ML-r2SCAN with HSE06 band edges gives Fe$_{3}$Ge/Si(100), with H segregated at the interface (remark: this method failed a lab check) an n-type SBH of 0.5 eV.

ML-r2SCAN with HSE06 band edges gives SrSi/F-terminated diamond(110) (remark: this method failed a lab check) an n-type SBH of 0.5 eV.

ML-DFT (r2SCAN) gives Ca3Ti4SiO13 (Pca21) a hole effective mass of 7 m₀.

ML-DFT (r2SCAN) gives Na2Cd3GeTe3Se3 (P1) a rigidity modulus of 10 GPa.

ML-DFT (r2SCAN) predicts that amorphous Ta30Zr62N8 (remark: a learned potential made the glass) has a formation energy per atom (E$_{form}$) of -0.1 eV atom⁻¹.

ML-hybrid DFT (HSE06) gives BaThAs$_{2}$O$_{8}$ (#164) an optical dielectric constant of 2.9.

ML-r2SCAN+rVV10 predicts that Al(111) deposited on α-W(111) (remark: this method failed a lab check) has a work of separation per unit area of 4.2 J m-2.

an ML model of the study of a defect (r2SCAN, against HSE06's band edges) predicts that the S interstitial in CaO (#225) (remark: further charges may be stable) has a defect formation energy at mid-gap under the most favorable growth conditions of 5.1 eV.

ML-r2SCAN+U predicts that VSn$_{3}$Ba$_{4}$O$_{12}$ (#165) has an estimated energy band gap of 1.2 eV.

ML-DFT (r2SCAN) predicts that AuAgF$_{4}$ (#15) has a static dielectric constant κ of 5.9.

ML-DFT (r2SCAN) gives CdSr$_{8}$Ba$_{7}$Te$_{8}$O$_{8}$ (#143) (T = 300 K) a lattice thermal conductivity without isotope scattering of 1.5 W/m·K.

ML-r2SCAN+rVV10 with HSE06 band edges predicts that Ni(001) on BaO-ended BaSnO3(001) (cubic perovskite structure) has an n-type SBH of -0.3 eV.